Estimated by a model fitted to DFT

compound  theory  remark  W_sep [J m-2]
Rh (111) coating on β-NaFeO2-structured LiGaO₂ (100)  surrogate r2SCAN+rVV10  this method failed a lab check: a work of adhesion's change between two substrates  2.07
film of YSb (100) on CoPt (100)  surrogate r2SCAN+rVV10  -  2.71